Estimates for ideal, clean interfaces

1. cubic TaN(100) on pyrite-type RuSe2(100): estimated r²SCAN+rVV10 (remark: this method failed a lab check: work of separation) ideal work of separation (W_sep) 2.06 J/m2
2. Be(0001) bonded to Ru-terminated RuSi(111) (caesium chloride type): estimated r²SCAN+rVV10 (remark: this method has passed no lab check, and failed one on pairs that react) separation work 3.75 J/m2
3. cubic LaRh2(111) on orthorhombic LaGaO3(110): estimated r²SCAN+rVV10 (remark: this method failed a lab check: work of separation) ideal work of separation (W_sep) 2.25 J/m2
4. Pm-3m PrB6(111) on I-42d MgGeP2(100): estimated r²SCAN+rVV10 (remark: this method failed a lab check: work of separation) ideal work of separation (W_sep) 1.12 J/m2
5. cubic NbO(100) on hexagonal SrCuAs(10-10): estimated r²SCAN+rVV10 (remark: this method failed a lab check: work of separation) ideal work of separation (W_sep) 1.73 J/m2
6. L12 NbRh3(100) on tetragonal Ta2B(101): estimated r²SCAN+rVV10 ideal work of separation (W_sep) 5.2 J/m2
7. tetragonal TiGa3(001) on orthorhombic BaSiN2(010): estimated r²SCAN+rVV10 (remark: this method failed a lab check: work of separation) ideal work of separation (W_sep) 0.53 J/m2
8. aragonite-type NdBO3(100) on cubic LaN(100): estimated r²SCAN+rVV10 ideal work of separation (W_sep) 1.02 J/m2
9. monoclinic TiO(20-1) on tetragonal MoSi2(001): estimated r²SCAN+rVV10 ideal work of separation (W_sep) 2.61 J/m2
10. cubic LiZn(111) on hexagonal MoSe2(0001): estimated r²SCAN+rVV10 (remark: this method failed a lab check: work of separation) ideal work of separation (W_sep) 0.69 J/m2
11. trigonal Ti2O(0001) on rhombohedral MoB2(10-14): estimated r²SCAN+rVV10 ideal work of separation (W_sep) 5.62 J/m2
12. orthorhombic Fe3Al2Si4(001) on hexagonal MoTe2(0001): estimated r²SCAN+rVV10 (remark: this method failed a lab check: work of separation) ideal work of separation (W_sep) 1.18 J/m2
13. orthorhombic ScGe(001) on cubic Nb3Sn(111): estimated r²SCAN+rVV10 ideal work of separation (W_sep) 2.83 J/m2
14. MAX-phase Zr2InN(10-10) on hexagonal NbN(10-10): estimated r²SCAN+rVV10 ideal work of separation (W_sep) 1.82 J/m2
15. tetragonal Mo3B2(100) on zircon-type HfSiO4(100): estimated r²SCAN+rVV10 (remark: this method failed a lab check: work of separation) ideal work of separation (W_sep) 1.89 J/m2
16. I-42d CuGaSe2(101) on Ibam SiSe2(010): estimated r²SCAN+rVV10 ideal work of separation (W_sep) 0.37 J/m2
17. trigonal SiTe2(0001) on orthorhombic Zr2Se(010): estimated r²SCAN+rVV10 ideal work of separation (W_sep) 2.47 J/m2
18. orthorhombic ZrSi(001) on D022 NbGa3(001): estimated r²SCAN+rVV10 ideal work of separation (W_sep) 2.8 J/m2
19. Ni(111) bonded to Ta3N5(110) (pseudobrookite type): estimated r²SCAN+rVV10 (remark: this method failed its lab check) separation work 2.25 J/m2
20. anti-PbCl2-type Cs2S(001) on cubic AgCl(100): estimated r²SCAN+rVV10 ideal work of separation (W_sep) 0.71 J/m2
21. cubic LaPd3(111) on cubic YB6(111): estimated r²SCAN+rVV10 ideal work of separation (W_sep) 3.03 J/m2
22. bcc Na(110) on triclinic Ca2V2O7(101): estimated r²SCAN+rVV10 (remark: this method failed a lab check: work of separation) ideal work of separation (W_sep) 1.09 J/m2
23. orthorhombic YGe(001) on tetragonal CoSn2(100): estimated r²SCAN+rVV10 ideal work of separation (W_sep) 1.57 J/m2
24. tetragonal Nb5Si3(101) on monoclinic MoO2(100): estimated r²SCAN+rVV10 ideal work of separation (W_sep) 2.83 J/m2
25. hexagonal TiB2(0001) on rhombohedral MgB9N(01-15): estimated r²SCAN+rVV10 (remark: this method failed a lab check: work of separation) ideal work of separation (W_sep) 5.2 J/m2
26. cubic TiIr3(110) on perovskite CaSnO3(010): estimated r²SCAN+rVV10 (remark: this method failed a lab check: work of separation) ideal work of separation (W_sep) 2.91 J/m2
27. Cu(111) on Li3PO4(110) (lithiophosphate structure): estimated r²SCAN+rVV10 (remark: this method failed a lab check: a work of adhesion's change between two substrates) separation work 0.55 J/m2
28. Pt3Sn(111) on C-ended W2C(110) (ζ-Fe2N structure): estimated r²SCAN+rVV10 (remark: this method has passed no lab check, and failed one on pairs that react) separation work 2.9 J/m2
29. Pm-3n V3Sb(100) on I4/mcm Co2B(110): estimated r²SCAN+rVV10 ideal work of separation (W_sep) 4.93 J/m2
30. monoclinic CuAl(001) on trigonal SrMg2Sb2(0001): estimated r²SCAN+rVV10 (remark: this method failed a lab check: work of separation) ideal work of separation (W_sep) 1.52 J/m2
31. Pt3Sn(111) on KBr(110) (rock salt structure): estimated r²SCAN+rVV10 (remark: this method failed a lab check: a work of adhesion's change between two substrates) separation work 0.55 J/m2
32. cubic Ir(100) on monoclinic CoGe(100): estimated r²SCAN+rVV10 ideal work of separation (W_sep) 4.13 J/m2